Predictions of a model fitted to DFT for materials that may not exist:

Calculations on amorphous B66Al21Ca13 oxide with ML-r2SCAN with HSE06's shift (remark: a learned potential made the glass; this method failed a lab check) yield an estimated Tauc gap of 7.15 eV.
Calculations on melt-quenched amorphous Ta0.35Ti0.27Bi0.26La0.12O1.98 with ML-r2SCAN with HSE06's shift (remark: a learned potential made the glass; this method failed a lab check) yield an estimated Tauc gap of 4.02 eV.
Calculations on amorphous Al61Hf36La3 oxide with ML-r2SCAN with HSE06's shift (remark: a learned potential made the glass; this method failed a lab check) yield an estimated Tauc gap of 5.87 eV.
With ML-r2SCAN with HSE06's shift, we obtain for amorphous Si31Se69 (remark: a learned potential made the glass; this method failed a lab check) an estimated Tauc gap of 2.50 eV.
With ML-r2SCAN with HSE06's shift, we obtain for melt-quenched amorphous Hf0.48Si0.37Ta0.15O2.08 (remark: a learned potential made the glass; this method failed a lab check) an estimated Tauc gap of 5.27 eV.
Calculations on amorphous Sb43Si22Ge35 with ML-r2SCAN with HSE06's shift (remark: a learned potential made the glass; this method failed a lab check) yield an estimated Tauc gap of 0.35 eV.
Calculations on amorphous Ge50In7Te43 with ML-r2SCAN with HSE06's shift (remark: a learned potential made the glass; this method failed a lab check) yield an estimated Tauc gap of 0.33 eV.
With ML-r2SCAN with HSE06's shift, we obtain for melt-quenched amorphous Sr0.79Ta0.21O1.32 (remark: a learned potential made the glass; this method failed a lab check) an estimated Tauc gap of 4.59 eV.
With ML-r2SCAN with HSE06's shift, we obtain for melt-quenched amorphous Ta0.52Ti0.36Hf0.12O2.26 (remark: a learned potential made the glass; this method failed a lab check) an estimated Tauc gap of 4.32 eV.
Calculations on amorphous Si46Ge18Te36 with ML-r2SCAN with HSE06's shift (remark: a learned potential made the glass; this method failed a lab check) yield an estimated Tauc gap of 0.79 eV.
Calculations on amorphous Ge23Se48S29 with ML-r2SCAN with HSE06's shift (remark: a learned potential made the glass; this method failed a lab check) yield an estimated Tauc gap of 1.95 eV.
With ML-r2SCAN with HSE06's shift, we obtain for amorphous Mo74Y26 oxide (remark: a learned potential made the glass; this method failed a lab check) an estimated Tauc gap of 4.12 eV.
With ML-r2SCAN with HSE06's shift, we obtain for amorphous H78La22 oxide (remark: a learned potential made the glass; this method failed a lab check) an estimated Tauc gap of 5.58 eV.
With ML-r2SCAN with HSE06's shift, we obtain for amorphous Sr41Ge39Fe20 oxide (remark: a learned potential made the glass; this method failed a lab check) an estimated Tauc gap of 4.38 eV.
Calculations on melt-quenched amorphous silicon barium aluminum boron oxynitride (Si0.84Ba0.06Al0.05B0.05O0.906N0.656) with ML-r2SCAN with HSE06's shift (remark: a learned potential made the glass; this method failed a lab check) yield an estimated Tauc gap of 5.17 eV.
With ML-r2SCAN with HSE06's shift, we obtain for melt-quenched amorphous Te0.58Se0.3As0.12 (remark: a learned potential made the glass; this method failed a lab check) an estimated Tauc gap of 0.68 eV.